- monoclinic PaK2Sb2Se6 (No. 12): ML-r²SCAN+rVV10 shifted to the HSE06 gap n(589 nm) 2.91
- Rb2AtH (P3m1): ML-r²SCAN shifted to the HSE06 gap+SOC n(589 nm) 1.83
- orthorhombic CaCsP3O9 (No. 62): ML-r²SCAN shifted to the HSE06 gap n(589 nm) 1.55
- Na4Cr3NpS8 (I4/m): ML-r²SCAN shifted to the HSE06 gap n(589 nm) 2.85
- monoclinic NaHg2GaF8 (sodium mercury gallium fluoride) (No. 12): ML-r²SCAN shifted to the HSE06 gap n(589 nm) 1.60
- orthorhombic Ag2PtO3 (silver platinum oxide) (No. 70): ML-r²SCAN shifted to the HSE06 gap n(589 nm) 3.16
- monoclinic Rb2Ti6O13 (rubidium titanium oxide) (No. 12): ML-r²SCAN shifted to the HSE06 gap n(589 nm) 2.19
- Ba6LaLuIr2O15 (I4mm): ML-r²SCAN shifted to the HSE06 gap n(589 nm) 2.79
- (P6H10N2)Br2 (P-1): ML-r²SCAN+rVV10 shifted to the HSE06 gap n(589 nm) 2.11
- trigonal CsLi2YAs2 (cesium lithium yttrium arsenide) (No. 164): ML-r²SCAN shifted to the HSE06 gap n(589 nm) 3.56
- triclinic Be2MgHfCO7 (No. 2): ML-r²SCAN shifted to the HSE06 gap n(589 nm) 1.80
- orthorhombic TlNiUS3 (thallium nickel uranium sulfide) (No. 41): ML-r²SCAN+rVV10 shifted to the HSE06 gap n(589 nm) 3.23
- NdAl3(BO3)4 (R32): ML-r²SCAN shifted to the HSE06 gap n(589 nm) 1.74
- Pb11H7NO2 (P-1): ML-r²SCAN+rVV10 shifted to the HSE06 gap n(589 nm) 3.90
- rhombohedral BSeH (No. 160): ML-r²SCAN+rVV10 shifted to the HSE06 gap n(589 nm) 2.39
- cubic Pb2FeTaO6 (lead iron tantalum oxide) (No. 225): ML-r²SCAN+U shifted to the HSE06 gap n(589 nm) 2.57
- tetragonal PdCs2At4 (No. 139): ML-r²SCAN+rVV10 shifted to the HSE06 gap n(589 nm) 2.58
- trigonal Fr2CeBr6 (francium cerium bromide) (No. 162): ML-r²SCAN+rVV10 shifted to the HSE06 gap n(589 nm) 1.93
- orthorhombic ordered KI0.8Br0.2 (No. 52): ML-r²SCAN shifted to the HSE06 gap+SOC n(589 nm) 1.74
- orthorhombic SrTi10O15 (strontium titanium oxide) (No. 64): ML-r²SCAN+U shifted to the HSE06 gap n(589 nm) 2.84
- monoclinic UCsSbO6 (No. 14): ML-r²SCAN shifted to the HSE06 gap+SOC n(589 nm) 1.91
- triclinic Cu2BaAs2O8 (No. 2): ML-r²SCAN shifted to the HSE06 gap n(589 nm) 1.82
- triclinic CuSc3O5 (copper scandium oxide) (No. 2): ML-r²SCAN shifted to the HSE06 gap n(589 nm) 2.12
- rhombohedral ZnSiMo3O12 (No. 161): ML-r²SCAN shifted to the HSE06 gap n(589 nm) 1.98